monoclinic nickel titanate (NiTiO₃) (C2/c, no. 15), Ni diffusion via vacancies, ion charge: 2, path: the easiest
functional: ML-HSE06 on a learned potential's paths
migration energy ΔE_m: 1.32 eV

cubic PbPd₂Ga (Fm3̄m, no. 225), (110) face
functional: an ML model of the study of adsorption in HSE06 (starting from r²SCAN's structures)
H adsorption energy (HSE06): -0.12 eV

C18H18O6Zn (C2)
functional: ML-r²SCAN+rVV10
conduction-band effective mass: 6.3 m_e

K3LiBe2F8 (P-3m1)
functional: ML-r2SCAN meta-GGA
conduction-band effective mass: 0.60 m_e

monoclinic V₂FeCuO₇ (C2, no. 5)
functional: ML-r²SCAN+U
remark: without LO-TO splitting
maximum zone-center phonon frequency (no LO-TO splitting): 895 cm^-1

triclinic NbSe₂F₂ (P1̄, no. 2)
functional: ML-r²SCAN and r²SCAN+rVV10
ε_inf: 5.45

orthorhombic TlCsSO₄ (Cmcm, no. 63)
functional: ML-HSE06 hybrid DFT
ε_inf: 2.81

Ge₂₁S₂₂Sb₃₅Se₂₂ glass
functional: ML-r²SCAN with HSE06's shift
remark: a learned potential made the glass; this method failed a lab check
estimated Tauc gap: 0.74 eV

monoclinic C₈H₁₈N₂NiO₆ (P2₁, no. 4)
functional: ML-r²SCAN and r²SCAN+rVV10
ε_inf: 2.53

trigonal Ti₂Li₆O₇ (P3̄m1, no. 164)
functional: ML-HSE06 hybrid DFT
estimated band gap E_g: 4.24 eV

AgBiZrS4 (Imma)
functional: ML-HSEsol
estimated band gap E_g: 1.45 eV

rhombohedral Sr₅Sb₂Te₂ (R3̄m, no. 166), (112̄0) face
functional: ML-r²SCAN+rVV10
E_surf: 0.65 J m⁻²

CaY4Pt5 (P4/mmm)
functional: ML-r2SCAN meta-GGA
estimated band gap E_g: 0.00 eV

orthorhombic AlIn₂Pt₉ (Fmm2, no. 42)
functional: ML-r2SCAN meta-GGA
room-temperature resistivity: 30.6 uOhm cm

KYS₂(101̄4) (R3̄m) with an Ag(110) (Fm3̄m) overlayer
functional: ML-r²SCAN+rVV10
remark: this method failed a lab check
ideal work of separation (W_sep): 0.82 J m⁻²

NbFeSb(110) (F4̄3m) on Cs₂PtC₂(101̄0) (P3̄m1)
functional: ML-r²SCAN+rVV10 with HSE06 band edges
valence-band offset (film minus the substrate): -0.34 eV

ZrOs on ZnO(000-1)
functional: ML-r²SCAN with HSE06 band edges
remark: this method failed a lab check
Φ_Bn: 0.24 eV

rhombohedral HgMn₂CaC₄F₁₂ (R32, no. 155)
functional: ML-r²SCAN+U
conduction-band effective mass: 1.31 m_e

orthorhombic Ga₁₀Si₂O₁₉ (Cmc2₁, no. 36)
functional: ML-r2SCAN meta-GGA
static dielectric constant ε_0: 8.9

orthorhombic IrPrBaGe (Pmmn, no. 59), (001) face
functional: ML-r²SCAN+rVV10
E_surf: 0.32 J m⁻²

GaP(100) contacted by TaAl₃
functional: ML-r²SCAN with HSE06 band edges
remark: this method failed a lab check
Φ_Bn: 0.98 eV

Pb(111) on Sr-ended SrZrO3(010) (orthorhombic perovskite structure)
functional: ML-r²SCAN+rVV10 with HSE06 band edges
Φ_Bn: 2.18 eV

cubic In₂Th₆O (Fm3̄m, no. 225), (311) face
functional: ML-r2SCAN meta-GGA
electron work function: 3.19 eV

Li₂AgSb(110) (F4̄3m) with a BiTaO₄(110) (Pnna) overlayer
functional: ML-r²SCAN+rVV10
remark: this method failed a lab check
ideal work of separation (W_sep): 1.23 J m⁻²

orthorhombic Hg₅Pd₃Sb (Ima2, no. 46)
functional: ML-r²SCAN+rVV10
estimated band gap E_g: 0.00 eV

bilayer In2As5
functional: ML-r²SCAN+rVV10
remark: this method failed a lab check
work of adhesion (W_ad): 0.362 J m⁻²

GaSb(100) contacted by Cr
functional: ML-r2SCAN meta-GGA
specific interface energy γ_i: 1.61 J m⁻²

triclinic Zn₂K₂Si₄O₁₁ (P1̄, no. 2), at a temperature of 300 K
functional: ML-r2SCAN meta-GGA
lattice thermal conductivity κ_pure of isotopically pure material: 1.44 W/m·K

Ga₀.₁₂₅In₀.₈₇₅As–AlSb heterointerface on In₀.₆₂₅Al₀.₃₇₅As(001)
functional: ML-HSE06+SOC
remark: this method failed a lab check
valence-band offset (first layer minus the second layer): -0.34 eV

Mg3(BO3)2 (Pnnm), Co on O's site
functional: ML-HSE06 hybrid DFT
remark: further charges may be stable
(1+/0) CTL above the VBM: 3.09 eV

SrCuP2O7 (P21/c)
functional: ML-r2SCAN meta-GGA
remark: without LO-TO splitting
maximum zone-center phonon frequency (no LO-TO splitting): 1203 cm^-1

triclinic Zr₃La₄O₁₂ (P1̄, no. 2)
functional: ML-r2SCAN meta-GGA
ε_inf: 4.32